Properties predicted by machine learning for possibly hypothetical materials

Task: estimate the ML model of the study of adsorption in HSE06 (starting from r2SCAN+rVV10's structures) result for tetragonal NaSr2BiTe (001) (P4/nmm, No. 129).
Answer: HSE06 ΔE_ads(H) 1.17 eV

Q: What does an ML model of the study of adsorption in HSE06 (starting from r2SCAN+rVV10's structures) give for the (001) surface of SrBiCa2 (Pmma)?
A: The HSE06 ΔE_ads(O) is -2.21 eV.

Task: estimate the ML model of the study of adsorption in HSE06+D4 (starting from r2SCAN's structures) result for orthorhombic GeNi5 (131) (Cmmm, No. 65).
Answer: H adsorption energy (HSE06+D4) -0.91 eV

Q: What does ML-DFT (r2SCAN) give for monoclinic Ag9Ti5 (710) (C2/m, No. 12)?
A: The r²SCAN adsorption energy of CO is -2.24 eV.

Q: What does ML-RPBE give for monoclinic Ta4ZrN5 (31-2) (C2/m, No. 12)?
A: The O adsorption energy (RPBE) is -1.22 eV.

Q: What does an ML model of the study of adsorption in HSE06 (starting from r2SCAN's structures) give for the (001) surface of CuPt7B8Te8 (P1)?
A: The HSE06 ΔE_ads(S) is -0.04 eV.

Q: What does an ML model of the study of adsorption in HSE06+D4 (starting from r2SCAN's structures) give for tetragonal ZnAl2SnP4 (001) (I-42m, No. 121)?
A: The S adsorption energy (HSE06+D4) is -0.74 eV.

Task: estimate the ML-DFT (r2SCAN) result for orthorhombic Y18NiPt2Se15 (103) (Immm, No. 71).
Answer: adsorption energy E_ads of H at the r2SCAN level -0.62 eV

Q: What does ML-DFT (r2SCAN) give for trigonal SiAlGe (2-1-11) (P3212, No. 153)?
A: The adsorption energy E_ads of H at the r2SCAN level is -0.57 eV.

Q: What does ML-DFT (r2SCAN) give for orthorhombic YGa2 (130) (Imma, No. 74)?
A: The r²SCAN adsorption energy of CO is -1.14 eV.

Q: What does an ML model of the study of adsorption in HSE06 (starting from r2SCAN's structures) give for orthorhombic WMg3B4 (001) (Amm2, No. 38)?
A: The adsorption energy E_ads of OH calculated with the HSE06 hybrid functional is -1.79 eV.

Q: What does an ML model of the study of adsorption in HSE06 (starting from r2SCAN+rVV10's structures) give for tetragonal Rh2Ge3S3 (001) (I4/m, No. 87)?
A: The HSE06 ΔE_ads(S) is -0.39 eV.

Q: What does ML-BEEF-vdW, on RPBE's structures give for the (10-14) surface of CsRhS2 (R-3m)?
A: The adsorption energy ΔE_S calculated with the BEEF-vdW functional is -0.44 eV.

Task: estimate the ML model of the study of adsorption in HSE06 (starting from r2SCAN's structures) result for orthorhombic Ni3Pd (001) (Pmmn, No. 59).
Answer: adsorption energy E_ads of CO calculated with the HSE06 hybrid functional -1.63 eV

Q: What does an ML model of the study of adsorption in HSE06+D4 (starting from r2SCAN's structures) give for the (0001) surface of ScTaC2 (R-3m)?
A: The H adsorption energy (HSE06+D4) is -1.13 eV.

Q: What does ML-RPBE give for trigonal Co2Ga2Ge (11-20) (P3m1, No. 156)?
A: The H adsorption energy (RPBE) is -0.22 eV.

Q: What does an ML model of the study of adsorption in HSE06+D4 (starting from r2SCAN's structures) give for cubic Zr3Al (111) (Pm-3m, No. 221)?
A: The O adsorption energy (HSE06+D4) is -3.50 eV.

Task: estimate the ML model of the study of adsorption in HSE06+D4 (starting from r2SCAN's structures) result for tetragonal Mg8Ru (001) (I4/mmm, No. 139).
Answer: HSE06-D4 adsorption energy of OH -1.65 eV

Q: What does an ML model of the study of adsorption in HSE06+D4 (starting from r2SCAN's structures) give for trigonal Rb8ZnSnPd2O11 (10-10) (P-3, No. 147)?
A: The HSE06-D4 adsorption energy of H2O is -1.03 eV.

Q: What does an ML model of the study of adsorption in HSE06 (starting from r2SCAN's structures) give for monoclinic BaZnO2 (201) (C2, No. 5)?
A: The HSE06 ΔE_ads(F) is -0.04 eV.

Q: What does ML-RPBE give for orthorhombic MoDy2C3 (010) (Immm, No. 71)?
A: The C adsorption energy (RPBE) is 2.03 eV.

Task: estimate the ML-DFT (r2SCAN) result for the (032) surface of Sb15Te4As5Se12 (Pmm2).
Answer: r²SCAN adsorption energy of NH3 -0.70 eV

Q: What does ML-RPBE give for trigonal CrAuSn2 (10-10) (P-3m1, No. 164)?
A: The ΔE_COOH* (RPBE) is -0.33 eV.

Q: What does ML-DFT (r2SCAN) give for orthorhombic HfZrIr (001) (Pnma, No. 62)?
A: The adsorption energy E_ads of F at the r2SCAN level is -3.03 eV.

Q: What does ML-RPBE give for the (100) surface of Mo3GaSi5 (Pnma)?
A: The O adsorption energy (RPBE) is -0.49 eV.

Task: estimate the ML-DFT (r2SCAN) result for monoclinic Ba4SbN4 (100) (C2, No. 5).
Answer: r²SCAN adsorption energy of H2O -0.97 eV

Task: estimate the ML-RPBE result for the (40-3) surface of Mg2In2Te5 (C2).
Answer: O adsorption energy (RPBE) 0.85 eV

Q: What does an ML model of the study of adsorption in HSE06+D4 (starting from r2SCAN's structures) give for the (111) surface of ThMo3 (Pm-3m)?
A: The S adsorption energy (HSE06+D4) is -3.36 eV.

Q: What does an ML model of the study of adsorption in HSE06+D4 (starting from r2SCAN's structures) give for the (0001) surface of Mg6Hg2TeC3 (P63/mmc)?
A: The H adsorption energy (HSE06+D4) is -0.41 eV.

Task: estimate the ML model of the study of adsorption in HSE06+D4 (starting from r2SCAN's structures) result for triclinic AlVO4 (100) (P-1, No. 2).
Answer: HSE06-D4 adsorption energy of NH3 -1.82 eV

Q: What does an ML model of the study of adsorption in HSE06+D4 (starting from r2SCAN's structures) give for tetragonal TiSn4MoAu6 (103) (P4/mmm, No. 123)?
A: The H adsorption energy (HSE06+D4) is -0.49 eV.

Task: estimate the ML-RPBE result for the (01-18) surface of K2PtIn (R3m).
Answer: H adsorption energy (RPBE) -0.17 eV